Properties predicted by machine learning:

When crystalline NiZrN2 on amorphous ZrO2 is calculated with ML-r2SCAN meta-GGA (remark: a learned potential made the glass; this method failed a lab check), the effective work function is 3.85 eV.

When the (100) face of LaNiCu [P-4m2] is calculated with ML-r2SCAN meta-GGA, the work function is 3.03 eV.

When the InGaAs (In content 43.75%)/AlGaSb (Al content 6.25%) heterojunction, strained to InAs (001) is calculated with ML-HSE06 with spin–orbit coupling (remark: this method failed a lab check), the hole barrier from the first layer into the second is -0.38 eV.

When Li₄Cu₆W₅S₂₀ [P-42m] is calculated with ML-r²SCAN and r²SCAN+rVV10, the electronic permittivity is 4.50.

When silicon(110) with a CuGa₂ overlayer is calculated with ML-r2SCAN meta-GGA, the interface energy is 0.78 J/m².

When a PdBi₂ contact to monolayer platinum diselenide is calculated with ML-r²SCAN+rVV10, the unrelaxed work of separation is 0.43 J/m².

We ran ML-HSE06 hybrid DFT on Cs₅N₂I₄ [P2/m] and found that its predicted band gap is 1.75 eV.

We ran ML-r2SCAN meta-GGA on Mn₂Co₂₁O₆ [Fm-3m] and found that its mean linear thermal expansion at 300 K is 11.7 ppm/K.

When Ti₇₃Ba₇B₂₀ glass (at.%) is calculated with ML-r2SCAN meta-GGA (remark: a learned potential made the glass), the density is 4.48 g/cm³.

We ran ML-r²SCAN on a learned potential's paths on Ir vacancy diffusion in RuIr₃ [I4/mmm] (path: the easiest) and found that its migration barrier is 2.60 eV.

When Li2Ni16Sn3Rh6O32 [P1] is calculated with ML-r²SCAN+U, the mean electron mass is 0.97 electron masses.

We ran ML-r2SCAN meta-GGA on the (010) face of La₆Hf₄GaO₁₃ [Imm2] and found that its work function is 2.52 eV.